According to ML-HSE06 on a learned potential's paths, Ca migration by the vacancy mechanism in CaTm2O4 (Imm2) (charge: 2, path: the easiest) has an activation energy for migration of 0.96 eV.
According to ML-r²SCAN+rVV10, Hf(SeO3)2 (Cmce) has a bulk elastic modulus of 62 GPa.
According to ML-r²SCAN+rVV10 with HSE06 band edges, Pd2Ge(10-10) (P-62m) on top of BaPdS2(110) (Cmcm) (remark: this method failed a lab check) has a Schottky barrier to the conduction band of 0.11 eV.
According to ML-r²SCAN+D3, glassy Ge–Sb–Se (29 at.% Ge, 51 at.% Sb and 20 at.% Se) (remark: a learned potential made the glass) has a formation energy of -0.01 eV per atom.
At the ML-DD-RSH-CAM level, O vacancy in Pa2Al8Se2O19 (P-1) (remark: further charges may be stable) shows an acceptor ionization energy (0/1-) of 3.66 eV.
According to ML-r²SCAN+rVV10, LaC (No. 139) has a bulk elastic modulus of 71 GPa.
According to ML-r²SCAN+rVV10, P63/mmc WSe2(0001) on P21/m Ir4Si5(100) (remark: this method failed a lab check) has a work of separation of 0.70 J/m2.
At the ML-r²SCAN+U level, Sr2NiF6 (No. 136) shows a predicted band gap E_g of 5.38 eV.
According to ML-HSE06 hybrid DFT, Si_{B} in BaGa2O(BO3)2 (No. 155) (remark: further charges may be stable) has a (1+/0) defect level above the top of the valence band of 3.34 eV.
At the ML-r2SCAN meta-GGA level, MgAs (P42/mnm) shows an optical dielectric constant of 8.0.
At the ML-r²SCAN+U level, Mg2NiAsN6 (No. 11) shows an enthalpy of formation of -0.24 eV per atom.
According to ML-HSE06 hybrid DFT, the (210) face of LiH2AsO3 (No. 33) (from the bulk band edges) has a VBM depth below vacuum of 7.85 eV.
At the ML-r2SCAN meta-GGA level, V3Cu2AgPd8 (I41/amd) shows a bulk elastic modulus of 168 GPa.
At the ML-r²SCAN+rVV10 level, amorphous S76C18Ge6 oxide (remark: a learned potential made the glass) shows a Young's modulus of 41.0 GPa.
According to ML-r2SCAN meta-GGA, Pa2Pd2Sn (No. 65) has a bulk resistivity at room temperature of 49 μΩ-cm.
At the ML-r2SCAN meta-GGA level, the dilute limit of Bi doping in Ir (No. 229) shows a solution energy E_sol (elemental solute reference) of 2.96 eV.